Read every value below as a machine-learned estimate of what the stated method would give, not as a calculation or measurement. Some random noise has been added.

With exchange and correlation described by ML-estimated r²SCAN+rVV10, the relaxed interfacial work of separation for the interface between copper(001) and ruthenium diboride (110) containing boron at a dose of 3.4e14 cm^-2 (remark: this method has passed no lab check, and failed one on pairs that react) is 3.4 J m-2.
For reference, the ML-estimated r²SCAN+rVV10 impurity-modified work of separation for the thallium(0001)/TaN-terminated ditantalum nitride (11-21) stack with carbon at an areal density of 8.8 nm^-2 between the layers (remark: this method has passed no lab check, and failed one on pairs that react) is about 1.4 J m-2.
With the ML-estimated DFT (r2SCAN) functional, the relaxed film-substrate work of separation for a film of gold(001) on titanium monosilicide (110) with 7.2e14 boron atoms per square centimetre at the interface (remark: not checked against measurements) works out to 1.8 J m-2.
In this work, the work of adhesion (energy per area to part the interface into relaxed surfaces, leaving the impurity where the energy is lower) for the silver(111)/ruthenium dioxide (110) junction incorporating sulfur at a coverage of 0.93 ML (remark: not checked against measurements) at the ML-estimated DFT (r2SCAN) level is about 0.5 J m-2.
ML-estimated r²SCAN+rVV10 | the rhenium(0001)/molybdenum disilicide (001) interface after the addition of a sheet density of 9.1e14 magnesium atoms per cm² (remark: this method has passed no lab check, and failed one on pairs that react) | relaxed work of separation (impurity left on the energetically preferred surface) | 2.7 J m-2
In the ML-estimated r²SCAN+rVV10 description of the nickel(111)-on-PtCoO2(01-12) interface carrying a sheet density of 4.3e14 sulfur atoms per cm² (remark: this method has passed no lab check, and failed one on pairs that react), the separation energy per unit area (after relaxation, impurity kept on the side that minimizes the energy) is 1.3 J m-2.
The predicted relaxed work of adhesion for tin(100) deposited over 9.2e14 phosphorus atoms per square centimetre on molybdenum dioxide (-101) (remark: not checked against measurements), using ML-estimated DFT (r2SCAN), is 0.47 J m-2.
The relaxed interfacial work of separation for osmium(0001) in contact with rutile-structured titanium dioxide (100) across an interface containing an amount of nitrogen equivalent to 0.60 ML (remark: this method failed a lab check: a work of adhesion's change between two substrates), according to ML-estimated r²SCAN+rVV10, is about 0.35 J m-2.
